* Al3Mg/a-ZrO2 interface: ML-r2SCAN meta-GGA (remark: a learned potential made the glass; this method failed a lab check) effective work function 3.58 eV
* Cd0.1875Mg0.8125S/InP heterojunction on GaAs(110): ML-HSE06 + SOC (remark: this method failed a lab check) electron barrier from the first layer into the second -0.48 eV
* P2SnZn (I-42d, no. 122), Pt_Zn center: ML-r2SCAN with HSE06 band edges (remark: further charges may be stable) transition level above valence band (0/-1) 0.94 eV
* AlKO2Pt3Se6 (Cm, no. 8): ML-r2SCAN meta-GGA mean electron mass 0.55 m_e
* glassy Mg/Sc-doped Ga2O3 (18 cation % Mg and 6 cation % Sc): ML-HSE06 hybrid DFT (remark: a learned potential made the glass) estimated gap with tail states 4.24 eV
* MoP2(010) (Cmc21) on top of MgSe2(100) (Pa-3): ML-r2SCAN+rVV10 (remark: this method failed a lab check) work of separation 0.62 J/m²
* F9MgO3Zr4 (Cmme, no. 67): ML-r2SCAN meta-GGA estimated band gap 0.20 eV
* Hf2ZrSi2 (P4/mbm), Si migration by the interstitial mechanism, path: the easiest: ML-r2SCAN on a learned potential's paths migration barrier 1.13 eV
* CoCuGe2 (Pm): ML-r2SCAN meta-GGA energy of formation 0.02 eV/atom
* Be6Al3B2C3N5 (Ima2): ML-r2SCAN meta-GGA mean electron mass 0.46 m_e
* glassy Si-Al-K-O (cation ratio Si:Al:K = 68:23:9): ML-r2SCAN meta-GGA (remark: a learned potential made the glass) static dielectric constant 4.86
* Ba4CGaN5 (P21/c, no. 14): ML-r2SCAN meta-GGA bulk modulus 55 GPa
* amorphous La43Si31Mo16Sr10 oxide: an ML model of a learned potential density 4.81 g/cm³
* Au (Fm-3m, no. 225), single nickel impurity atom: ML-r2SCAN meta-GGA heat of solution from its element 0.54 eV
* (102) InPt2Ta surface (P4/mmm, no. 123): ML-r2SCAN meta-GGA work function 4.70 eV
* Br6FeNaRb3 (C2/m, no. 12): ML-r2SCAN+U+rVV10 energy of formation -1.66 eV/atom